Estimated by a model fitted to DFT

## TiAl3 (112) covered by Tb (10-10)
surrogate r²SCAN+rVV10 results
interfacial work of separation: 2.5 J m-2

## Sr4As2O (001) covered by SrS (100)
surrogate r²SCAN+rVV10 results
interfacial work of separation: 0.5 J m-2